Rough figures, taken from calculations and perturbed at random.

Modelling Ga for Si in the film (site 10, with 4 Ti and 3 Si as neighbours) at a contact of amorphous Ti0.50Si0.50 on Si, wide sample 10 with approximate HSE06 + spin-orbit coupling, one finds that the change in electron Schottky barrier height is about 0.07 eV.
For In0.4375Al0.5625P/In0.3125Al0.6875P on GaAs(001), the approximate HSE06 + spin-orbit coupling conduction band offset E_c(In₀.₃₁₂₅Al₀.₆₈₇₅P) − E_c(In₀.₄₃₇₅Al₀.₅₆₂₅P) is -0.13 eV.
Method: approximate PBE0; property: binding energy of the complex (V_Hf⁰ + Hᵢ⁺ → (V_Hf–Hᵢ)⁺, energy released on pairing); structure: the complex formed by a Hf vacancy and the H interstitial in monoclinic hafnium oxide (P2₁/c) (remark: the host may rearrange around v_Hf–H_i(+1); the host may rearrange around v_Hf(0)); value: about 0.8 eV.
The approximate r²SCAN number for the E_seg (relative to bulk AlAs) of bismuth occupying the arsenic site at the boundary between the AlAs layer and the underlying GaAs(001) (0.78×10¹⁴ cm⁻²) is about -0.38 eV.
With exchange and correlation described by approximate r²SCAN, the ideal work of separation with unrelaxed surfaces for Hf3Be on amorphous SiO2 (remark: a learned potential made the glass) is about 2.0 J m⁻².
Here the substitutional impurity energy on the silicon site in the second atomic plane of Si₀.₇₅Ge₀.₂₅, referenced to the principal interface site for B in place of Ge or Si at the interface of Si0.75Ge0.25 on Si(001) (1.69×10¹⁴ per cm²) (remark: the alloy is an ordered stand-in) is given by approximate r²SCAN as about 0.1 eV.
The energy of the highest saddle point for an impurity jump that approximate r²SCAN assigns to vacancy-assisted diffusion of substitutional Te on As sites in zinc-blende boron arsenide (doubly negative) (remark: In r2SCAN the search met a form with two or more host atoms on other elements' sites, 8.0 eV under the path's top; The r2SCAN search in 64 sites also met a path whose top is at only about 7.8 eV; The program warned of excitonic_instability at the lowest form or on the highest hop, so an electronic state may not be the lowest) is about 7.46 eV.
For the ideal work of separation with unrelaxed surfaces of Sc₃Ti on a HfSiO₄ substrate (remark: a learned potential made the glass), approximate r²SCAN yields 3.1 J m⁻².
For a system consisting of hexagonal Si₃N₄(112̄0) covered by CdGeAs₂(101), the approximate r2SCAN+rVV10 with HSE06 band edges valence band offset E_v(CdGeAs₂) − E_v(Si₃N₄) is about 0.4 eV.
Approximate HSE06 puts the metastable acceptor level (0/−) below E_c for the complex formed by a Hf dopant on a La site and a Hf dopant on a La site in A-lanthanum oxide (remark: a level of Hf_La–Hf_La(-1) may be missing) at about 0.5 eV.
Note that the approximate r2SCAN+rVV10 with HSE06 band edges conduction band offset E_c(BiOBr) − E_c(In₂Se₃-tet) for a vertical BiOBr/In2Se3-tet heterostructure of monolayers is about -0.90 eV.
Approximate r²SCAN | Nb migration by the vacancy mechanism in TiC (Fm-3m, rock-salt, on Ti's site, paired with a vacancy of Ti) (remark: The search reached its limit of time before it had tried every likely hop, so a lower path is likelier than usual; The C atoms round a vacancy of Ti can bond to each other in many ways, of which a search meets only some) | energy of the highest saddle point for an impurity jump | 6.0 eV
Using approximate HSE06, we find that the transition level (3+/+) above E_v for the complex formed by an O vacancy and the H interstitial in monoclinic hafnium oxide (remark: the atom fills the vacancy) is 2.50 eV.
Next is the junction between Cd₀.₈₁₂₅Mg₀.₁₈₇₅S₀.₈₁₂₅Te₀.₁₈₇₅ and In₀.₅Ga₀.₅As₀.₆₂₅Sb₀.₃₇₅, coherently strained to (110)-oriented InAs, where approximate HSE06 + spin-orbit coupling puts the valence band offset E_v(Cd₀.₈₁₂₅Mg₀.₁₈₇₅S₀.₈₁₂₅Te₀.₁₈₇₅) − E_v(In₀.₅Ga₀.₅As₀.₆₂₅Sb₀.₃₇₅) at about -1.4 eV.
[approximate r²SCAN] The migration energy barrier along the [0 0 1] direction for Siᵢ diffusion in rutile titanium dioxide (net charge +4) is about 0.24 eV.
The acceptor ionization energy (0/−) obtained with approximate r²SCAN for the complex formed by a N dopant on a Se site and a Ta dopant on a W site in 2H-tungsten diselenide is about 0.52 eV.
In approximate HSE06, the metastable double donor level (2+/+) below E_c associated with the complex formed by a P dopant on a Ge site and a P dopant on a Ge site in α-quartz germanium dioxide is -0.6 eV.
The approximate r2SCAN+rVV10 data give the ideal work of separation for RbCl(110) covered by Ag₂MoO₄(110) as 0.42 J m⁻².
